Pt2Te3 on a 6H-SiC(000-1) substrate by ML-r2SCAN with HSE06 band edges (remark: this method failed a lab check) => electron injection barrier 1.30 eV
AuZn on a CdS(000-1) substrate by ML-r2SCAN with HSE06 band edges (remark: this method failed a lab check) => electron injection barrier 0.37 eV
Hf5Si3 on an α-Ga2O3(0001) substrate by ML-r2SCAN with HSE06 band edges (remark: this method failed a lab check) => electron injection barrier 0.00 eV
Mo2N on a diamond(111) substrate by ML-r2SCAN with HSE06 band edges (remark: this method failed a lab check) => electron injection barrier 4.35 eV
TaRh3 on O-terminated diamond(111) by ML-r2SCAN with HSE06 band edges (remark: this method failed a lab check) => electron injection barrier 3.65 eV
PdZn on GaN(000-1) by ML-r2SCAN with HSE06 band edges (remark: this method failed a lab check) => electron injection barrier 1.93 eV
Ru2B3 on a N-terminated diamond(100) substrate by ML-r2SCAN with HSE06 band edges (remark: this method failed a lab check) => electron injection barrier 3.25 eV
Mo2N on a ZnS(001) substrate by ML-r2SCAN with HSE06 band edges (remark: this method failed a lab check) => electron injection barrier 1.34 eV